formula & symmetry & theory & bulk elastic modulus [GPa] \\
\hline
OsHfSi & P$\bar{6}$2m & ML-DFT-r2SCAN & 236 \\
CoInGe & Pnma & ML-DFT-r2SCAN & 97 \\
PdCa$_2$Si$_2$ & Pbca & ML-DFT-r2SCAN & 68 \\
PtAuTe$_2$ & P6$_3$/mmc & ML-DFT-r2SCAN & 83 \\
Sr$_3$YTa$_3$O$_{13}$ & P1 & ML-DFT-r2SCAN & 133 \\
Ru$_2$TiAl$_2$ & I4/mmm & ML-DFT-r2SCAN & 192 \\
Nb$_8$Co$_8$CaSr$_{15}$O$_{48}$ & Cm & ML-r²SCAN+U & 175 \\
Sr$_2$O$_3$ & R$\bar{3}$c & ML-r²SCAN+rVV10 & 85 \\
NdIn14Fe2Sb5O36 & R-3m & ML-DFT-r2SCAN & 168 \\
Sn$_2$Mn$_2$LaCe$_3$O$_{12}$ & P1 & ML-r²SCAN+U & 152 \\
GaY$_2$O & Cmcm & ML-DFT-r2SCAN & 96 \\
Ti$_2$HfSb & P4$_2$/mmc & ML-DFT-r2SCAN & 116 \\
AlAg$_5$Cs$_6$As$_2$Te$_2$Se$_2$ & Pma2 & ML-r²SCAN+rVV10 & 22 \\
Sr3Fe4Zn2 & P-1 & ML-DFT-r2SCAN & 44 \\
Mg4Hg3In & Pmmm & ML-DFT-r2SCAN & 53 \\
Hf2Sc9Rh4Au9 & P21/c & ML-DFT-r2SCAN & 126 \\